Properties predicted by machine learning for known or invented materials:

compound	symmetry	case	functional	remark	result
lanthanum aluminate	#167	Al_La + La_Al antisite pair, charge: 0	ML-r²SCAN	-	energy required to interchange two atoms on nearby lattice sites 8.65 eV
CsCuAl3Si	#129	v_Si^{×} defect, Si-rich	ML-r²SCAN	-	formation energy 1.64 eV
NdNO4	C2	-	ML-r²SCAN, quasi-harmonic to first order	-	mean linear thermal expansion coefficient at 300 K from r2SCAN 15.3 ppm/°C
Fddd TiSi2(010) on P63/mmc Li3As(0001)	-	-	ML-r²SCAN+rVV10 with HSE06 band edges	this method failed a lab check	electron barrier height 0.13 eV
AlLu/a-HfO2 interface	-	-	ML-r²SCAN	a learned potential made the glass	work per unit area to separate the interface without relaxation 3.29 J m-2
MoSi2O7	#5	-	ML-r²SCAN+U	-	predicted Eg 3.28 eV
PbSe(100) (Fm-3m)/Ga2O3(100) (C2/m) heterojunction	-	-	ML-r²SCAN+rVV10 with HSE06 band edges	-	valence band offset (PbSe relative to Ga2O3) 3.26 eV
Cr3Ta/a-ZrO2 interface, with 4.5 interfacial O atoms per nm²	-	-	ML-r²SCAN	a learned potential made the glass; this method failed a lab check	effective gate work function φm,eff 4.11 eV